formula	symmetry	system	theory	formation energy E_f [eV]
rhombohedral Y8CP3Te4	R-3m	neutral V(P) defect, P-rich	ML-r2SCAN	4.45
orthorhombic SrSc2O4 (strontium scandate)	Pnma	neutral V(O) defect, O-rich	ML-r2SCAN	7.09